Compound	Symmetry	Theory	Reflectance (550 nm) [%]
Pr9Sb5O5	P4/n	ML-r2SCAN+rVV10	35.5
Zr3C2S	#8	ML-DFT (r2SCAN)	34.2
Ba4Ta14O23	#65	ML-DFT (r2SCAN)	34.9
LaRhGa4	Cmcm	ML-DFT (r2SCAN)	60.8
La4GePaSe2	#10	ML-r2SCAN+rVV10	35.9
Mg4Ni3Pd9Au4	#156	ML-DFT (r2SCAN)	60.2
Mn6Ga5Sn	#71	ML-DFT (r2SCAN)	51.0
TiV2Ge6	C222	ML-DFT (r2SCAN)	55.0
Sr3YSe4	#139	ML-r2SCAN+rVV10	7.6
Ni3Cu2Sn2	#160	ML-DFT (r2SCAN)	46.8
Ce2Pd2Cd	#127	ML-DFT (r2SCAN)	48.5
Sr4Si2Bi5	#10	ML-r2SCAN+rVV10	46.8
Ca2IrSi	#160	ML-DFT (r2SCAN)	47.7
YPt7Br2Sb2	#139	ML-DFT (r2SCAN)	54.6
La4PtSi3	Pmm2	ML-DFT (r2SCAN)	47.1
Ti12Al3Ga6W8	#164	ML-DFT (r2SCAN)	54.1
ErTi2Al4Cu24Si8	#139	ML-DFT (r2SCAN)	57.5
La4TlSb5	#139	ML-r2SCAN+rVV10	40.9
Hf3Zn2Ni3Ru2Pt14	#160	ML-DFT (r2SCAN)	60.1
CaRuAl3	#194	ML-DFT (r2SCAN)	44.7
Pt4HGa3	#123	ML-DFT (r2SCAN)	49.6
Hf6Cu4RuRh	#87	ML-DFT (r2SCAN)	47.8
Ni5Zn2Ga	#139	ML-DFT (r2SCAN)	61.3
Hf3Pt2GaZn3	#189	ML-DFT (r2SCAN)	57.6